Values estimated by a neural network for real and hypothetical materials (not first-principles results).

Calculations on ZrC on AlSb(001) with ML-r2SCAN yield an interface energy per unit area of 0.87 J/m2. With ML-r2SCAN+rVV10 with HSE06 band edges, we obtain for 1L Bi<sub>2</sub>Se<sub>3</sub> supported on Cd (10-10) (remark: this method failed a lab check) an electron Schottky barrier of -0.84 eV. With ML-r2SCAN, we obtain for crystalline Zr3HfN4 on amorphous SiO2 (remark: a learned potential made the glass; this method failed a lab check) an effective gate work function φ<sub>m</sub>,eff of 3.53 eV. Calculations on ordered MgBeTe<sub>1.5</sub>Se<sub>0.5</sub> (space group C2, No. 5) with ML-r2SCAN+rVV10 yield a hole effective mass m<sub>h</sub>* of 0.62 mₑ. With ML-r2SCAN, we obtain for a-ZrO<sub>2</sub> with a crystalline Ti<sub>3</sub>TaC<sub>4</sub> overlayer, with 7 O/nm² at the interface (remark: a learned potential made the glass; this method failed a lab check) an effective gate work function φ<sub>m</sub>,eff of 3.70 eV. Calculations on c-BN (001) contacted by Pd<sub>3</sub>B with ML-r2SCAN with HSE06 band edges (remark: this method failed a lab check) yield an electron Schottky barrier of 3.09 eV. With ML-r2SCAN+rVV10, we obtain for CuH<sub>2</sub> (copper hydride) (space group C2/m, No. 12) a K<sub>0</sub> of 49.1 GPa. Calculations on I-42m Zr3GeO8(001) on I-4 Cu2ZnSnS4(001), fit 2 with ML-r2SCAN+rVV10 with HSE06 band edges yield a barrier height for holes going from the film to the substrate of -3.46 eV. Calculations on the (010) surface of Ba2Pd5In3 (space group Ibam) with an ML model of the study of adsorption in HSE06 (starting from r2SCAN's structures) yield an E<sub>ads</sub> of NH<sub>3</sub> (HSE06) of -0.65 eV. With ML-r2SCAN, we obtain for a-Ge<sub>0.33</sub>Te<sub>0.23</sub>S<sub>0.44</sub> (remark: a learned potential made the glass) a low-frequency dielectric constant of 10.9. With ML-HSE06, we obtain for Rb<sub>3</sub>AmScCl<sub>10</sub> (rubidium americium scandium chloride) (space group P1, No. 1) a predicted band gap of 2.03 eV. With ML-r2SCAN, we obtain for NaPtAsS<sub>2</sub> (space group Pca2<sub>1</sub>, No. 29) an enthalpy of formation of -0.75 eV/atom. Calculations on 4H-SiC (000-1) contacted by CaAu<sub>5</sub> with ML-r2SCAN yield an interface energy per unit area of 1.15 J/m2. Calculations on 4H-SiC (0001) contacted by La<sub>5</sub>Si<sub>3</sub> with ML-r2SCAN with HSE06 band edges (remark: this method failed a lab check) yield an electron Schottky barrier of 1.06 eV. With ML-r2SCAN+rVV10, we obtain for a-Se<sub>0.6</sub>Si<sub>0.3</sub>As<sub>0.1</sub> (remark: a learned potential made the glass) a formation energy per atom of -0.31 eV/atom. With ML-HSE06, we obtain for Na<sub>2</sub>YBiS<sub>4</sub> (sodium yttrium bismuth sulfide) (space group P2/m, No. 10) a predicted band gap of 2.68 eV. Calculations on cubic YPt<sub>3</sub> (100) on top of hexagonal AlN (10-10) with ML-r2SCAN+rVV10 with HSE06 band edges (remark: this method failed a lab check) yield an electron Schottky barrier of 3.32 eV. Calculations on a film of a-GaO<sub>1.09</sub>N<sub>0.27</sub> on 4H-SiC with ML-r2SCAN with hybrid band edges (remark: a learned potential made the glass; this method failed a lab check) yield a conduction-band offset ΔE<sub>c</sub> (insulator relative to the semiconductor) of -1.21 eV. Calculations on the (001) surface of Tl2Hg3S4 (space group C2/c) (from the bulk band edges) with ML-r2SCAN+rVV10 yield an ionization potential (IP) of 5.32 eV. With ML-r2SCAN, we obtain for NiTa on amorphous ZrO2 (remark: a learned potential made the glass; this method failed a lab check) an effective gate work function φ<sub>m</sub>,eff of 4.01 eV. With ML-r2SCAN+rVV10, we obtain for 1L ZrSe<sub>2</sub> supported on Ag (110) an unrelaxed separation energy per unit area of 0.89 J/m2. With ML-r2SCAN+rVV10, we obtain for TiN(001) on YF3(001) (β-YF3 structure) (remark: this method failed a lab check) a work of interfacial separation per unit area of 0.95 J/m2. With ML-r2SCAN, quasi-harmonic to first order, we obtain for Bi3Al5O12 (space group Ia-3d) an average linear CTE at 300 K (r2SCAN) of 10.4 ppm/°C. With ML-r2SCAN with HSE06's shift, we obtain for a-Zr<sub>0.77</sub>Ca<sub>0.23</sub>O<sub>1.77</sub> (remark: a learned potential made the glass; this method failed a lab check) a predicted Tauc band gap of 5.22 eV.